crystal & space group & system & functional & remark & result \\
\hline
TiGeO4 & Cmmm & C on O's site & ML-r2SCAN with HSE06 band edges & further charges may be stable & trap level E$_t$ − E$_v$ (0/-1) 1.99 eV \\
amorphous Si96La4 oxide & - & - & ML-HSE06 & a learned potential made the glass & predicted energy gap including band tails 6.26 eV \\
Nb$_4$N$_5$ deposited on GaN(10-10) & - & - & ML-r2SCAN with HSE06 band edges & this method failed a lab check & Schottky barrier to the conduction band 0.76 eV \\
B$_2$SeF$_6$ & Pmc2$_1$ & - & ML-r2SCAN+rVV10 & - & bulk modulus K 11.0 GPa \\
Mg$_{14}$GeO$_{13}$ & R-3m & - & ML-r2SCAN & - & formation energy from the elements -2.74 eV per atom \\
Ga$_2$GeSe$_4$ & Cccm & - & ML-r2SCAN & - & electron band mass 0.38 m0 \\
BaCaCrP$_2$O$_8$ & P-1 & - & ML-HSE06 & - & high-frequency dielectric constant 2.85 \\
a-Ge$_{0.848}$C$_{0.076}$N$_{0.076}$:H (8 at.% H, density 2.219 g/cm³) & - & - & ML-r2SCAN+rVV10 & a learned potential made the glass & tensile modulus 94 GPa \\
a-Al$_{27.8}$Hf$_{15}$O$_{28.6}$N$_{28.6}$ & - & - & ML-r2SCAN+rVV10 & a learned potential made the glass & formation energy per atom (E$_{form}$) -2.39 eV per atom \\
B20 PdGa(100) on top of cubic Ca$_3$BiN(100), coincidence cell 2 & - & - & ML-r2SCAN+rVV10 & this method failed a lab check & work of separation W$_{sep}$ 1.54 J m⁻² \\
Re$_6$Zn$_{21}$Ca$_2$Ge$_4$ (30-32) & P-62m & - & ML-RPBE & - & N adsorption energy (RPBE) -0.44 eV \\
Sc & Fm-3m & dilute Al solute & ML-r2SCAN & - & ΔH$_{sol}$ (elemental solute reference) -1.02 eV \\
GaP/Cd0.4375Mg0.5625S0.0625Se0.9375 on InP(110) & - & - & ML-HSE06 with spin–orbit coupling & this method failed a lab check & conduction band offset ΔE$_c$ (positive if lower in the first layer) 0.25 eV \\
Bi2S3 & C2/m & (001) surface, from the bulk band edges & ML-HSE06 & - & valence band maximum below the vacuum level 6.45 eV \\
Si$_2$SeTe$_3$ & Pm & tellurium–selenium anti-site defect pair, charge: 0 & ML-r2SCAN+rVV10 & - & ΔE for site exchange of a nearby atom pair -0.13 eV \\
Ga$_2$Ti$_{10}$Ge$_4$N$_{17}$ & Cmmm & - & ML-r2SCAN & - & room-temperature resistivity 36.8 μΩ-cm \\
HfCl$_3$ homobilayer & - & - & ML-r2SCAN+rVV10 & this method failed a lab check & ideal work of separation 0.199 J m⁻² \\
CuTe deposited on SiGe(001) & - & - & ML-r2SCAN & - & specific interface energy γ$_i$ 0.43 J m⁻² \\
Sn$_6$Na$_3$AtI$_2$Br$_{12}$ & P321 & - & ML-HSE06 & - & predicted E$_{gap}$ 2.43 eV \\
P63/mmc ZrNi3(10-10) on P42/mnm SnO2(110), fit 3 & - & - & ML-r2SCAN+rVV10 & this method failed a lab check & work of separation W$_{sep}$ 2.63 J m⁻² \\
Zr & P6$_3$/mmc & gold dissolved at low concentration & ML-r2SCAN & - & ΔH$_{sol}$ (elemental solute reference) -0.70 eV \\
AgPS$_2$ (11-20) & R-3m & - & ML-r2SCAN & - & surface energy per unit area 0.13 J m⁻² \\
cubic SrO(100) on top of rhombohedral BaTiO$_3$(11-20) & - & - & ML-r2SCAN+rVV10 & this method failed a lab check & work of separation W$_{sep}$ 0.65 J m⁻² \\
Hf3O3N2 & Cm & - & ML-r2SCAN & - & high-frequency dielectric constant 5.14 \\